- Ca5Si2N6 [C2/m, No. 12], point defect Na_Ca: ML-DD-RSH-CAM (remark: further charges may be stable) trap level Et − Ev (1-/0) 0.82 eV
- NiAlAtO6 [P42nm, No. 102]: ML-r2SCAN+U enthalpy of formation -1.38 eV/atom
- samarium orthoarsenate [P63, No. 173]: ML-r2SCAN+U (remark: without LO-TO splitting) ω_max(Γ) 899 cm^-1
- hafnium pyroarsenate [Cm, No. 8]: ML-r²SCAN shear modulus G 35.8 GPa
- La6In2O [Fm-3m, No. 225], point defect V_O×, O-rich regime: ML-r²SCAN defect formation enthalpy ΔHf 6.33 eV
- CaZnO2 [Pna21], (100) surface, from the bulk band edges: ML-HSE ionization potential (IP) 5.35 eV
- crystalline Re3Cr on top of a-ZrO2: ML-r²SCAN (remark: a learned potential made the glass; this method failed a lab check) effective work function of the metal on the dielectric 4.20 eV
- Ba12Y2In4Au3O9 [P-3m1, No. 164]: ML-r²SCAN estimated bandgap 0.00 eV
- Ti2FePtSb2 [I-42d, No. 122], point defect Ge_Sb: ML-r2SCAN with HSE06 band edges (remark: further charges may be stable) trap level Et − Ev (1-/0) 0.08 eV
- non-crystalline Zr0.48Hf0.43Ti0.09O2: ML-r2SCAN+rVV10 (remark: a learned potential made the glass) formation energy -3.66 eV/atom
- Ba2Al2Se5 [Aea2, No. 41]: ML-HSE estimated bandgap 3.36 eV
- H-terminated diamond (001)–Pd interface: ML-r2SCAN with HSE06 band edges (remark: this method failed a lab check) barrier height ΦBn 4.88 eV
- YScAl6 [P4/mmm, No. 123]: ML-r²SCAN shear modulus G 67 GPa
- K4P21I [Cmcm, No. 63]: ML-r2SCAN+rVV10 estimated bandgap 1.62 eV
- Rb3La2PuO6 [C2/m, No. 12]: ML-r2SCAN+U estimated bandgap 1.62 eV
- Rb6TlSiGeP23 [P41]: ML-r2SCAN+rVV10 enthalpy of formation -0.36 eV/atom